In0.25Al0.75As0.625P0.375/Al0.8125Ga0.1875As0.8125P0.1875 on GaAs(110); ML-HSE06+SOC; estimated second layer's gap 2.0 eV
tetragonal LuMo₄Se₈ [P4₁2₁2]; ML-DFT (r2SCAN); magnetisation 0.02 T
orthorhombic V₂₄Cu₅Si₂₇Ge₃As₂₀ [Pmm2]; ML-DFT (r2SCAN); reflectance (633 nm) 50 %
rhombohedral EuIn₃₁As₃₁Se [R3m]; ML-r²SCAN+rVV10; net magnetic moment 0.10 μB/atom
triclinic C₁₃H₂₂SSi₂ [P-1]; ML-hybrid DFT (HSE06); estimated least direct gap 3.4 eV
monoclinic ZnSiAsP [Cc], P vacancy defect (Vac_{P}); ML-hybrid DFT (HSE06) (remark: further charges may be stable); transition level below conduction band (0/-1) 0.8 eV
orthorhombic Mg₃Ga₄Al₂ [Amm2]; ML-DFT (r2SCAN); states at Fermi level 0.33 per eV per atom
monoclinic Tl₃Ti₂CrSe₆ [C2/m]; ML-DFT (r2SCAN); cohesive energy with spin-orbit coupling 3.6 eV/atom